Predictions of a model fitted to DFT for known or invented materials

[ML-HSE06 + SOC] In₀.₁₈₇₅Al₀.₃₁₂₅Ga₀.₅N/Al₀.₉₃₇₅In₀.₀₆₂₅N heterostructure (substrate: AlN(0001)) (remark: this method failed a lab check): Ec(In₀.₀₆₂₅Al₀.₉₃₇₅N) - Ec(In₀.₁₈₇₅Al₀.₃₁₂₅Ga₀.₅N) = 1.23 eV
[ML-HSE06 + SOC] GaP₀.₇₅As₀.₂₅/In₀.₄₃₇₅Ga₀.₅₆₂₅As₀.₈₁₂₅P₀.₁₈₇₅ heterostructure (substrate: GaAs₀.₅₆₂₅P₀.₄₃₇₅(001)) (remark: this method failed a lab check): Ec(In₀.₄₃₇₅Ga₀.₅₆₂₅As₀.₈₁₂₅P₀.₁₈₇₅) - Ec(GaAs₀.₂₅P₀.₇₅) = -0.41 eV
[ML-HSE06 + SOC] Ga₀.₆₈₇₅In₀.₃₁₂₅N/Al₀.₈₇₅In₀.₁₂₅N heterostructure (substrate: AlN(0001)) (remark: this method failed a lab check): Ec(In₀.₁₂₅Al₀.₈₇₅N) - Ec(In₀.₃₁₂₅Ga₀.₆₈₇₅N) = 1.44 eV
[ML-HSE06 + SOC] Zn0.0625Cd0.3125Mg0.625S/GaAs on GaAs(001) (remark: this method failed a lab check): Ec(GaAs) - Ec(Zn₀.₀₆₂₅Cd₀.₃₁₂₅Mg₀.₆₂₅S) = -0.09 eV